MgMoO3(2 2 1) surface in No. 221
functional: ML-GGA-PBEsol
work function φ: 4.36 eV

Sc3Mn(2 1 0) surface in No. 123
functional: ML-r²SCAN
work function φ: 3.28 eV

Sr2AlSi(11-26) surface in No. 160
functional: ML-r²SCAN
work function φ: 2.82 eV

Cu6Ga2Al(0001) surface in No. 189
functional: ML-r²SCAN
work function φ: 4.49 eV

CaPt2(1 1 1) surface in No. 227
functional: ML-r²SCAN
work function φ: 2.95 eV

YHf(2 0 1) surface in No. 51
functional: ML-r²SCAN
work function φ: 3.29 eV

WB(1 1 1) surface in No. 63
functional: ML-r²SCAN+rVV10
work function φ: 4.84 eV

Ca12Al2Zn2CN(20-21) surface in No. 187
functional: ML-r²SCAN
work function φ: 2.87 eV

La3Pd2(0 0 1) surface in No. 139
functional: ML-r²SCAN
work function φ: 2.96 eV

Cd3Co2AgRh3(1 0 0) surface in No. 47
functional: ML-r²SCAN
work function φ: 4.38 eV

Ta3Si(2 2 1) surface in No. 223
functional: ML-GGA-PBEsol
work function φ: 3.99 eV

Eu4Ru5Sn(0001) surface in No. 166
functional: ML-r²SCAN
work function φ: 2.75 eV

CePtSn(0 1 0) surface in No. 62
functional: ML-r²SCAN
work function φ: 3.55 eV

La2AuN in Pnma, (001) surface
functional: ML-r²SCAN+rVV10
work function φ: 2.54 eV

Au2MgIn(1 1 0) surface in No. 225
functional: ML-GGA-PBEsol
work function φ: 4.40 eV

La2YCu2Ni3Sn(0 1 2) surface in No. 1
functional: ML-r²SCAN
work function φ: 3.26 eV

Tb4Ge5Si2(2 1 0) surface in No. 10
functional: ML-r²SCAN
work function φ: 3.99 eV

ZrCoSb2(01-11) surface in No. 164
functional: ML-r²SCAN
work function φ: 4.32 eV

OSb2(11-22) surface in No. 191
functional: ML-r²SCAN
work function φ: 4.23 eV

Sc3TeSe in P21/m, (20-1) surface
functional: ML-r²SCAN
work function φ: 3.24 eV

CaPdAu in Pnma, (201) surface
functional: ML-r²SCAN
work function φ: 3.43 eV

ScZnGe(11-20) surface in No. 194
functional: ML-r²SCAN
work function φ: 4.41 eV

Zn2Ga3B(1 1 0) surface in No. 212
functional: ML-r²SCAN
work function φ: 4.23 eV

Cd2Ti4N3(11-20) surface in No. 187
functional: ML-r²SCAN
work function φ: 3.56 eV